Crystal	Symmetry	Case	Theory	Unrelaxed formation energy [eV]
nickel digermanide	I4/mcm, no. 140	neutral nickel vacancy, Ni-rich conditions	ML-r2SCAN	1.04
Al4O9Sr3	Cmm2, no. 35	neutral oxygen vacancy, O-rich conditions	ML-r2SCAN	6.6
NiSi2Yb	Cmcm, no. 63	neutral silicon vacancy, Si-rich conditions	ML-r2SCAN	2.06
CaMgO8Si3	P-1, no. 2	neutral calcium vacancy, Ca-rich conditions	ML-r2SCAN	12.0
NdTiZn	P212121, no. 19	neutral titanium vacancy, Ti-rich conditions	ML-r2SCAN	1.77
Ge2Bi3Sb3S12	P4mm	neutral Ge vacancy, Ge-rich	ML-r2SCAN	2.25
Co3O	Pnma, no. 62	neutral cobalt vacancy, Co-rich conditions	ML-r2SCAN	0.96
lutetium scandate	P63cm, no. 185	neutral lutetium vacancy, Lu-rich conditions	ML-r2SCAN	15.5
AcGa7N8	Cm, no. 8	neutral actinium vacancy, Ac-rich conditions	ML-r2SCAN	8.7
AlCr5Sb3	P63/mcm, no. 193	neutral aluminum vacancy, Al-rich conditions	ML-r2SCAN	0.89
CaSe2Tl2	Ibam, no. 72	neutral thallium vacancy, Tl-rich conditions	ML-r2SCAN	1.65
BaO3Sn2	Pcca, no. 54	neutral tin vacancy, Sn-rich conditions	ML-r²SCAN+rVV10	5.3
GeO8Ti3	Immm, no. 71	neutral oxygen vacancy, O-rich conditions	ML-r2SCAN	5.7
CdSiSr	P4/nmm, no. 129	neutral strontium vacancy, Sr-rich conditions	ML-r2SCAN	2.84
TeAs	P63/mmc	neutral Te vacancy, Te-rich	ML-r2SCAN	0.77
I10La2Ni10Tm3	Cmcm, no. 63	neutral thulium vacancy, Tm-rich conditions	ML-r2SCAN	4.25